Machine-learning estimates, not calculations

## α-Th(110)/hexagonal ScB2(10-11) interface
ML-estimated r2SCAN+rVV10 results
work per unit area to separate the interface into two free surfaces: 2.7 J m-2

## cubic ZrRu(100)/hexagonal CdS(11-20) interface
ML-estimated r2SCAN+rVV10 results
remark: this method failed a lab check: work of separation
work per unit area to separate the interface into two free surfaces: 2.45 J m-2

## tetragonal TiAlN2(110) [rock salt (100)]/rhombohedral Ni3S2(01-12) interface
ML-estimated r2SCAN+rVV10 results
work per unit area to separate the interface into two free surfaces: 2 J m-2

## cubic Sc3InN(110)/face-centered cubic Ag(100) interface
ML-estimated r2SCAN+rVV10 results
work per unit area to separate the interface into two free surfaces: 2.01 J m-2

## cubic SnF3(110)/tetragonal La2O2Te(103) interface
ML-estimated r2SCAN+rVV10 results
work per unit area to separate the interface into two free surfaces: 0.67 J m-2

## cubic Lu2Ti2O7(110)/cubic CaO(100) interface
ML-estimated r2SCAN+rVV10 results
work per unit area to separate the interface into two free surfaces: 1.37 J m-2

## hexagonal LaZn5(0001)/monoclinic Pt5Se4(001) interface
ML-estimated r2SCAN+rVV10 results
work per unit area to separate the interface into two free surfaces: 1.94 J m-2

## tetragonal TiAl3(112)/A15 Nb3Te(100) interface
ML-estimated r2SCAN+rVV10 results
work per unit area to separate the interface into two free surfaces: 3.47 J m-2

## tetragonal Cu2CdSiTe4(103)/orthorhombic LaYO3(110) interface
ML-estimated r2SCAN+rVV10 results
work per unit area to separate the interface into two free surfaces: 0.9 J m-2

## cubic AlSb(111)B/hexagonal Si3N4(10-10) interface
ML-estimated r2SCAN+rVV10 results
work per unit area to separate the interface into two free surfaces: 2.05 J m-2

## hexagonal VB2(10-11)/hexagonal BN(0001) interface
ML-estimated r2SCAN+rVV10 results
remark: this method failed a lab check: work of separation
work per unit area to separate the interface into two free surfaces: 0.35 J m-2

## cubic RhSi(100)/cubic YSb(100) interface
ML-estimated r2SCAN+rVV10 results
work per unit area to separate the interface into two free surfaces: 1.57 J m-2

## α-W(100)/rhombohedral BaGeF6(01-12) interface
ML-estimated r2SCAN+rVV10 results
remark: this method failed a lab check: work of separation
work per unit area to separate the interface into two free surfaces: 1.29 J m-2

## Pnma PtGe(101) on P6/mmm TiB2(10-11)
ML-estimated r2SCAN+rVV10 results
work per unit area to separate the interface into two free surfaces: 2.9 J m-2

## α-B6O(10-11)/tetragonal BPO4(100) interface
ML-estimated r2SCAN+rVV10 results
work per unit area to separate the interface into two free surfaces: 1.67 J m-2

## hcp Os(0001)/L12 Ni3Si(111) interface
ML-estimated r2SCAN+rVV10 results
work per unit area to separate the interface into two free surfaces: 5.07 J m-2

## cubic Sc3InN(100)/tetragonal LaOF(001) interface
ML-estimated r2SCAN+rVV10 results
remark: this method failed a lab check: work of separation
work per unit area to separate the interface into two free surfaces: 1.34 J m-2

## P4/mmm MnGa(001) on I4/mmm MoSi2(001)
ML-estimated r2SCAN+rVV10 results
work per unit area to separate the interface into two free surfaces: 3.55 J m-2

## orthorhombic ScGe2(021)/hexagonal Mg(0001) interface
ML-estimated r2SCAN+rVV10 results
work per unit area to separate the interface into two free surfaces: 1.71 J m-2

## hexagonal YCu5(11-21)/tetragonal Mo3B2(110) interface
ML-estimated r2SCAN+rVV10 results
work per unit area to separate the interface into two free surfaces: 4.03 J m-2

## tetragonal Ta3B2(100)/rhombohedral InGaZnO4(11-20) interface
ML-estimated r2SCAN+rVV10 results
remark: this method failed a lab check: work of separation
work per unit area to separate the interface into two free surfaces: 3.08 J m-2

## L12 VIr3(110)/tetragonal Cr5B3(101) interface
ML-estimated r2SCAN+rVV10 results
work per unit area to separate the interface into two free surfaces: 5.59 J m-2

## GaSe(0001) (P6_3/mmc)/hexagonal WS2(0001) interface
ML-estimated r2SCAN+rVV10 results
work per unit area to separate the interface into two free surfaces: 0.28 J m-2

## CsCl-type SmRh(100)/α-AlAsO4(01-12) interface
ML-estimated r2SCAN+rVV10 results
remark: this method failed a lab check: work of separation
work per unit area to separate the interface into two free surfaces: 2.94 J m-2

## orthorhombic Ni2Ge(001)/hexagonal Ni3N(10-11) interface
ML-estimated r2SCAN+rVV10 results
work per unit area to separate the interface into two free surfaces: 4 J m-2

## R-3m PdCoO2(0001) on Pm-3m FeCo(110)
ML-estimated r2SCAN+rVV10 results
work per unit area to separate the interface into two free surfaces: 4.78 J m-2

## P63/mmc Co(10-10) on Pnma LaInO3(110)
ML-estimated r2SCAN+rVV10 results
remark: this method failed a lab check: work of separation
work per unit area to separate the interface into two free surfaces: 1.65 J m-2

## β-MoTe2(001)/hexagonal TaB2(0001) interface
ML-estimated r2SCAN+rVV10 results
work per unit area to separate the interface into two free surfaces: 1.74 J m-2

## P63/mmc Ru2B3(10-11) on P6/mmm TiB2(0001)
ML-estimated r2SCAN+rVV10 results
work per unit area to separate the interface into two free surfaces: 6.04 J m-2

## Pnma GdScO3(100) on Cmc21 Bi2GeO5(100)
ML-estimated r2SCAN+rVV10 results
work per unit area to separate the interface into two free surfaces: 2.1 J m-2

## Li(110) on TaN(11−20) (ε-TaN structure)
ML-estimated r2SCAN+rVV10 results
remark: this method has passed no lab check, and failed one on pairs that react
reversible work per unit area to separate the interface into two free surfaces: 2.15 J m-2

## hexagonal InGaO3(0001)/rhombohedral InSe(0001) interface
ML-estimated r2SCAN+rVV10 results
work per unit area to separate the interface into two free surfaces: 0.27 J m-2